Machine-learning estimates, not calculations

Task: estimate the ML-predicted r²SCAN+rVV10 result for a ZnSnSb<sub>2</sub>(110) (I-42d)/ZnS(110) (F-43m) stack.
Answer: work of separation 0.4 J/m²

Task: estimate the ML-predicted r²SCAN+rVV10 result for a ZrTe<sub>3</sub>(001) (P2<sub>1</sub>/m)/CaZrO<sub>3</sub>(001) (Pnma) stack (remark: this method failed a lab check: work of separation).
Answer: work of separation 0.4 J/m²

Task: estimate the ML-predicted r²SCAN+rVV10 result for a CuRhO<sub>2</sub>(01-12) (R-3m)/Cu<sub>2</sub>CdSnTe<sub>4</sub>(001) (I-42m) stack.
Answer: work of separation 0.9 J/m²

Q: What does ML-predicted r²SCAN+rVV10 give for a LiBr(100) (Fm-3m)/NiO(100) (Fm-3m) stack?
A: The work of separation is 0.5 J/m².